These calculated values have been blurred a little, so none is exact

{"compound": "α-aluminum(III) oxide", "space_group": "R-3c", "system": "Ca_Al–Cl_O pair", "method": "approximate HSE06", "E_bind (positive = bound) for Ca_Al (q = 0) + Cl_O (q = +1) → (Ca_Al-Cl_O) (q = +1) [eV]": 0.78}
{"compound": "4H-carborundum", "space_group": "P6_3mc", "system": "O_C–S_C pair", "method": "approximate HSE06", "E_bind (positive = bound) for O_C (q = 0) + S_C (q = 0) → (O_C-S_C) (q = 0) [eV]": 1.18}